Predictions of a model fitted to DFT.

Calculations on a-Si21Y8.2La5.3Ti1.1O64.4 with ML-r²SCAN with HSE06's shift (remark: a learned potential made the glass; this method failed a lab check) yield a predicted Tauc gap of 5.30 eV.

Calculations on ZnSe(110) (F-43m) deposited on Gd2O3(110) (Ia-3) with ML-r²SCAN+rVV10 (remark: this method failed a lab check) yield a work of separation of 1.14 J/m².

With ML-r2SCAN meta-GGA, we obtain for CsNa2Cu3P2 in R-3m, #166 a shear modulus of 17.8 GPa.

With ML-r2SCAN meta-GGA, we obtain for the Cu3Ga/amorphous Al2O3 interface (remark: a learned potential made the glass; this method failed a lab check) an effective work function of 4.10 eV.

Calculations on amorphous Ge24S76 with ML-r²SCAN+D3 (remark: a learned potential made the glass) yield a formation energy of -0.18 eV/atom.

Calculations on a-Si25.2Al7.3Ti2.1O65.5 with ML-r2SCAN meta-GGA (remark: a learned potential made the glass) yield a formation energy of -2.96 eV/atom.

Calculations on Al in Pt at 600 K with ML-r2SCAN meta-GGA yield a free energy of segregation to grain boundaries of -0.01 eV.

Calculations on Sn on In's site in InGaS3 in Cmc21 with ML-r²SCAN+rVV10 with HSE06 band edges (remark: further charges may be stable) yield a transition level above valence band (0/-1) of 2.09 eV.

With ML-r2SCAN meta-GGA, we obtain for the (113) surface of Na2PbNpF8 in Pmmm (from the bulk band edges) an ionization energy of 6.30 eV.

Calculations on the Ga(010)–YAlO3(001) interface with ML-r²SCAN+rVV10 with HSE06 band edges yield an electron barrier of 3.28 eV.

With ML-HSE06 + spin-orbit coupling, we obtain for Zn0.3125Cd0.6875Se/In0.6875Al0.3125P on MgS(110) (remark: this method failed a lab check) a hole barrier from the first layer into the second of -0.15 eV.

With ML-r²SCAN+rVV10, we obtain for the monolayer GaTe/CuZn(110) interface a unrelaxed work of separation of 0.44 J/m².

Calculations on CsKAsP2 in Fmmm with ML-r²SCAN+rVV10 yield a predicted band gap of 0.76 eV.

Calculations on a dilute Ag solute in Sn in Fd-3m with ML-r2SCAN meta-GGA yield a heat of solution from its element of 0.95 eV.

Calculations on Fm-3m Li2Se(110) on P21/m ZrS3(001) with ML-r²SCAN+rVV10 with HSE06 band edges yield a valence offset (film less substrate) of 1.06 eV.

Calculations on V2BP2Ir2RuRh in P4/nmm with ML-r2SCAN meta-GGA yield a plasma frequency of 2.75 eV.

With ML-r²SCAN+U, we obtain for the (10-11) surface of BaMn2F6 in P-31m an ionization energy of 5.47 eV.

With ML-r²SCAN+U, we obtain for GdFeWO6 in Pc, #7 a formation energy of -2.59 eV per atom.

With ML-r²SCAN+rVV10 with HSE06 band edges, we obtain for the V(110)–CeO2(111) interface an electron barrier of 0.66 eV.

With ML-r²SCAN+rVV10, we obtain for Ge14H12C7S3N6O18 in C2/c, #15 a hole mass of 4.9 m_e.

Calculations on the TiN(001)–baddeleyite-type HfO2(001) interface with ML-r²SCAN+rVV10 with HSE06 band edges yield an electron barrier of 1.23 eV.

Calculations on LiPr2OsO6 in P21/c (at 300 K) with ML-r2SCAN meta-GGA yield an isotopically pure lattice thermal conductivity of 3.6 W/(m K).

With ML-r2SCAN meta-GGA, we obtain for a TaGe2/SiGe(110) stack an interface energy of 1.18 J/m².

Calculations on the (20-1) facet of PtP2 in C2/c, #15 (from the bulk band edges) with ML-HSE06 hybrid DFT yield an ionization energy of 5.65 eV.